CaMg5Cu2 [Immm, no. 71]
functional: ML-r²SCAN
remark: probably metallic, and in good metals electrons carry most of the heat
glass limit of κ_lat: 0.752 W/mK

Zr4CuGe2PdPt5 [I422, no. 97]
functional: ML-r²SCAN
remark: probably metallic, and in good metals electrons carry most of the heat
glass limit of κ_lat: 0.792 W/mK

CdCu2GaTe4 [I-42m]
functional: ML-r²SCAN
remark: probably metallic, and in good metals electrons carry most of the heat
glass limit of κ_lat: 0.403 W/mK

Ni3WO6 [R-3, no. 148]
functional: ML-r2SCAN+U
glass limit of κ_lat: 1.44 W/mK

Sc4Co2CuSi [R-3m]
functional: ML-r²SCAN
remark: probably metallic, and in good metals electrons carry most of the heat
glass limit of κ_lat: 1.10 W/mK

CdFeP4O12 [P3m1]
functional: ML-r2SCAN+U
glass limit of κ_lat: 1.22 W/mK

Ag3Pd8Pt6Rh16 [R3, no. 146]
functional: ML-r²SCAN
remark: probably metallic, and in good metals electrons carry most of the heat
glass limit of κ_lat: 0.92 W/mK

LaInAs2 [P4/mmm, no. 123]
functional: ML-r2SCAN+rVV10
remark: probably metallic, and in good metals electrons carry most of the heat
glass limit of κ_lat: 0.514 W/mK

Cs11Y6Zr4Br45 [R-3c, no. 167]
functional: ML-r2SCAN+rVV10
glass limit of κ_lat: 0.276 W/mK

Ta4CrSi3 [I4/mcm, no. 140]
functional: ML-r²SCAN
remark: probably metallic, and in good metals electrons carry most of the heat
glass limit of κ_lat: 1.09 W/mK

Mn3PdAl3 [Cmmm, no. 65]
functional: ML-r²SCAN
remark: probably metallic, and in good metals electrons carry most of the heat
glass limit of κ_lat: 1.17 W/mK

NiBe5 [F-43m, no. 216]
functional: ML-r²SCAN
remark: probably metallic, and in good metals electrons carry most of the heat
glass limit of κ_lat: 3.02 W/mK